Estimates, from a fitted model

Columns: ML-estimated Debye temperature θ_D [K]; ML-estimated thermal conductivity [W/(m K)]; ML-estimated volume per atom [Å³]; ML-estimated bulk modulus [GPa]
Y₂Si₃, 466, 12.6, 19.67, 90
La₃Ni₄.₁₇B₁₀.₈₃, 617, 28.5, 11.33, 170
Ba₃NiCO₆, 302, 1.54, 15.38, 74
P-3 Cr1.21Te0.6Se1.4, 235, 1.97, 21.0, 51
EuCo4Bi12, 151, 3.19, 25.7, 59
Ti₅Pb₂Al, 304, 3.30, 18.54, 110
Nb1.66Mn1.34, 407, 20.8, 14.99, 170
Pr₀.₉₈Sb₀.₂₄₃As₀.₅₆₇Te₁.₂₁, 230, 1.04, 28.7, 62
Co₀.₈₁Ni₀.₁₉, 455, 123, 11.06, 190
I4mm CaRhSi3, 373, 21.8, 17.17, 100
Bi₂O, 154, 8.4, 23.1, 70
CaRu₄Sb₁₂ skutterudite, 269, 2.23, 23.4, 100
Cs2P, 127, 0.59, 39.5, 17
ZrCuP, 425, 10.6, 15.18, 140
MoIrP, 371, 10.2, 13.66, 270
NdTiMo4, 291, 22.0, 18.20, 160
Nb₀.₁₈Co₀.₉₆Ta₂.₈₂S₆, 311, 3.40, 17.13, 100
LaAlPO₀.₉₄F₀.₀₆, 347, 4.70, 18.75, 90
LiAlCu₂ (Fm3̄m, #225), 364, 147, 12.79, 90
Sr₄P₂O₉, 435, 2.04, 14.22, 80
Li0.0432NdNi0.6768Bi2.14, 179, 8.8, 26.1, 71
YbNiIn₅ (P4/mmm, #123), 212, 44.2, 22.2, 69
GaPPd, 310, 4.30, 15.82, 120
B2Ir, 423, 38.6, 9.13, 310